Learned estimates of DFT results.

single-layer ZrS3/IrO2(110) interface; ML-r2SCAN+rVV10; work of adhesion W_adh for rigid separation: 0.80 J/m²
single-layer GaTe/ZrSiTe interface; ML-r2SCAN+rVV10; work of adhesion W_adh for rigid separation: 0.24 J/m²
single-layer phosphorene/TiN(100) interface; ML-r2SCAN+rVV10; work of adhesion W_adh for rigid separation: 0.93 J/m²
single-layer WSSe (S side down)/HfSiS interface; ML-r2SCAN+rVV10; work of adhesion W_adh for rigid separation: 0.29 J/m²
single-layer SnO/Cr(110) interface; ML-r2SCAN+rVV10; work of adhesion W_adh for rigid separation: 1.83 J/m²
single-layer MoSSe (Se side down)/Ni(111) interface; ML-r2SCAN+rVV10; work of adhesion W_adh for rigid separation: 1.20 J/m²
single-layer MoSSe (Se side down)/Pb(100) interface; ML-r2SCAN+rVV10; work of adhesion W_adh for rigid separation: 0.38 J/m²
single-layer GeSe/Sb(0001) interface; ML-r2SCAN+rVV10; work of adhesion W_adh for rigid separation: 0.36 J/m²
single-layer HfSe2/Ru(0001) interface; ML-r2SCAN+rVV10; work of adhesion W_adh for rigid separation: 1.37 J/m²
single-layer TiS3/VTe2 interface; ML-r2SCAN+rVV10; work of adhesion W_adh for rigid separation: 0.31 J/m²
monolayer SnSe on Au(110); ML-r2SCAN+rVV10; work of adhesion W_adh for rigid separation: 1.10 J/m²
single-layer GeS/Sb(01-12) interface; ML-r2SCAN+rVV10; work of adhesion W_adh for rigid separation: 0.40 J/m²
single-layer Bi2Te3/Tl(0001) interface; ML-r2SCAN+rVV10; work of adhesion W_adh for rigid separation: 0.49 J/m²
single-layer Sb2Te3/NiTe2 interface; ML-r2SCAN+rVV10; work of adhesion W_adh for rigid separation: 0.31 J/m²
single-layer PbI2/Pd(100) interface; ML-r2SCAN+rVV10; work of adhesion W_adh for rigid separation: 1.61 J/m²
single-layer WSSe (S side down)/TaN(110) interface; ML-r2SCAN+rVV10; work of adhesion W_adh for rigid separation: 1.47 J/m²
single-layer MoSSe (S side down)/CoSi2(110) interface; ML-r2SCAN+rVV10; work of adhesion W_adh for rigid separation: 0.80 J/m²
monolayer HfSe2 on HfTe2; ML-r2SCAN+rVV10; work of adhesion W_adh for rigid separation: 0.23 J/m²
single-layer MoS2/Co(0001) interface; ML-r2SCAN+rVV10; work of adhesion W_adh for rigid separation: 1.32 J/m²
single-layer phosphorene/HfSiS interface; ML-r2SCAN+rVV10; work of adhesion W_adh for rigid separation: 0.31 J/m²
single-layer MoTe2/Rh(110) interface; ML-r2SCAN+rVV10; work of adhesion W_adh for rigid separation: 1.76 J/m²
single-layer PdSe2/Td-WTe2 interface; ML-r2SCAN+rVV10; work of adhesion W_adh for rigid separation: 0.28 J/m²
single-layer PbI2/Ta2Se interface; ML-r2SCAN+rVV10; work of adhesion W_adh for rigid separation: 0.22 J/m²
single-layer MoS2/Fe(110) interface; ML-r2SCAN+rVV10; work of adhesion W_adh for rigid separation: 1.63 J/m²